Q: What does ML-DFT (r2SCAN) give for Ca4 Ge1 O6 (space group R-3c)?
A: The electronic permittivity is 3.61.